# Estimates from a network trained on simulations

The (011̄1) surface plane of Y₆Hf₄P₃S₈ (P3̄m1) was studied in ML-r²SCAN+rVV10, where its work function Φ equals 3.19 eV.
Rh (111) deposited on NbC (110) was studied in ML-r²SCAN+rVV10 (remark: this method failed a lab check), where its ideal work of separation (W_sep) equals 4.91 J/m^2.
Within ML-r²SCAN with HSE06 band edges, a native Tl interstitial in LiTlF₄ (I4₁/a) (at the chemical potential limit most favorable to the defect) (remark: further charges may be stable) is found to have a defect formation energy at mid-gap of -0.11 eV.
Within ML-r2SCAN meta-GGA, Mg₆Zr₇Si₃Sb (C2/m) is found to have a ρ(300 K) of 60 μΩ-cm.
Within ML-r²SCAN with HSE06 band edges, Er incorporated on the Li sublattice in α-Li₃BO₃ (at the chemical potential limit most favorable to the defect) (remark: further charges may be stable) is found to have a defect formation energy at mid-gap of 1.72 eV.
Within ML-HSE06 hybrid DFT, Sr₄Se₃S (R3̄m) is found to have an electronic part of the relative permittivity (εel) of 4.54.
Within ML-HSE06+SOC, AlAs/In0.625Ga0.375P on In0.25Al0.75P(001) (remark: this method failed a lab check) is found to have a valence band discontinuity ΔEv (positive if higher in AlAs) of -0.13 eV.
AgAlO₂ (101̄0)/Mg₄Ta₂O₉ (0001) was studied in ML-r²SCAN+rVV10 with HSE06 band edges, where its valence band discontinuity ΔEv (positive if higher in AgAlO₂) equals -0.18 eV.
A neutral O vacancy defect in PbTh₃O₈ (I4̄3m) (O-rich growth conditions) was studied in ML-r²SCAN+rVV10, where its formation energy equals 2.03 eV.
Within ML-HSE06+D3, orthorhombic LiGaSe₂ is found to have an estimated energy gap of 3.31 eV.
Within ML-RPBE, the (001) surface of Nb2As (I4/mcm) is found to have a ΔE_H (RPBE) of -0.85 eV.
Within an ML model of a dielectric-dependent hybrid+SOC, the LaGaₓY₁₋ₓO₃ (x = 0.25)/K₀.₅Ag₀.₅Ta₀.₇₅Sb₀.₂₅O₃ interface on a (001) K₀.₅Ag₀.₅TaO₃ substrate (remark: this method failed a lab check) is found to have a valence band discontinuity ΔEv (positive if higher in LaGa₀.₂₅Y₀.₇₅O₃) of 0.01 eV.
RuSi₁₅C₁₆ (Cmmm) was studied in ML-r2SCAN meta-GGA, where its modulus of rigidity equals 193 GPa.
Within ML-HSE06 hybrid DFT, Ni incorporated on the Hf sublattice in Sr₇Hf(BO₃)₆ (R3̄) (remark: further charges may be stable) is found to have an acceptor ionization energy (-/0) of 1.14 eV.
The (031) surface plane of VIr₂AlB₄ (Pmmm) was studied in ML-r2SCAN meta-GGA, where its surface energy σ equals 1.87 J/m^2.
NaRhTe₂ (P3̄m1) (temperature: 300) was studied in ML-r2SCAN meta-GGA, where its lattice contribution to the thermal conductivity at room temperature (directional average, single isotope per element, r2SCAN + BTE) equals 4.4 W/m·K.